Estimates, from a fitted model

Columns: ML-estimated Debye temperature [K]; ML-estimated melting point [K]; ML-estimated compression modulus [GPa]
OBe₁₃ = 1166, 1805, 130
Mo₁₅Ga₂S₁₅ (space group Pm3̄m, #221) = 296, 1444, 90
Ca₃CdPdO₆ = 434, 1856, 130
Zr4Ni2O = 266, 1729, 150
Gd2O1.5S1.5 = 332, 2182, 100
V₀.₂₆Nb₀.₇₄ = 283, 2190, 160
CaRu₄P₁₂ = 584, 1652, 170
Ir0.744Ru0.186Te2 = 235, 1495, 110
Mo5P0.42B2.58 = 529, 2463, 300
RbCaAs = 201, 1343, 26
Hf₂Ta₃Ti₂ = 177, 1895, 120
Li₃Mg₂SbO₆ = 637, 1818, 110
SrTiSi₃Fe₂ = 446, 1613, 100
LaMnSbS₀.₇O₀.₃ = 229, 1510, 53
Ca₁.₀₆Tb₀.₉₄CuO₄ = 437, 1747, 130
LaPtGe₃ (space group I4mm, #107) = 282, 1553, 110